Compound & Symmetry & Theory & ε2^inter(1 eV) \\
\hline
monoclinic Au4Rh15SnIn18Sr & #11 & ML-r2SCAN & 32.7 \\
orthorhombic CdHg2O3 & #36 & ML-r2SCAN & 3.58 \\
orthorhombic Lu4La3Ca3Ge10 & #60 & ML-r2SCAN & 21.0 \\
tetragonal ReTa2N2 & #127 & ML-r2SCAN & 17.7 \\
hexagonal AlGaHf4C2 & #187 & ML-r2SCAN & 20.8 \\
trigonal Zn3Pd2Ba4 & #164 & ML-r2SCAN & 28.6 \\
trigonal Ba2SbAu4Si3 & #157 & ML-r2SCAN & 24.3 \\
tetragonal PdZr2 & #140 & ML-r2SCAN & 55.6 \\
Hf3Ca5 & P4/mmm & ML-r2SCAN & 34.6 \\
tetragonal CuZn2Sc3 & #123 & ML-r2SCAN & 10.0 \\
monoclinic RhY2Sb & #11 & ML-r2SCAN & 26.9 \\
cubic ZnMg2Ca6 & #225 & ML-r2SCAN & 23.5 \\
orthorhombic Al3AgZr4 & #47 & ML-r2SCAN & 35.2 \\
rhombohedral La2Au4CuCa & #166 & ML-r2SCAN & 33.6 \\
orthorhombic Ni3CaGe2 & #74 & ML-r2SCAN & 30.4 \\
CuAu6In3 & R-3 & ML-r2SCAN & 47.1 \\